Estimated by a model fitted to DFT

monoclinic hafnium oxide (P21/c, #14), defect pair of Fe in an interstitial position and C in an interstitial position | surrogate hybrid DFT (HSE06) (remark: shallow levels aren't counted) | trap level Et − Ev (5+/4+) 2.39 eV
monoclinic zirconia, defect pair of a Hf-on-Zr substitution and a Cl-on-O substitution | estimated hybrid DFT (HSE06) (remark: shallow levels aren't counted) | trap level Et − Ev (3+/+) 0.53 eV
theta-alumina, defect pair of Cl in an interstitial position and an In-on-Al substitution | ML-estimated hybrid DFT (HSE06) (remark: shallow levels aren't counted) | trap level Et − Ev (2+/+) 0.26 eV
bixbyite In2O3 (Ia-3), Cl on O's site next to interstitial Cu | surrogate hybrid DFT (HSE06) (remark: shallow levels aren't counted) | trap level Et − Ev (3+/2+) 1.02 eV
α-quartz silica (P3221, #154), defect pair of a Na-on-Si substitution and an As-on-Si substitution | estimated hybrid DFT (HSE06) (remark: shallow levels aren't counted) | trap level Et − Ev (-/2-) 3.15 eV
β-gallium oxide (C2/m, #12), defect pair of Li in an interstitial position and Cl in an interstitial position | surrogate hybrid DFT (HSE06) (remark: shallow levels aren't counted) | trap level Et − Ev (2+/+) 2.4 eV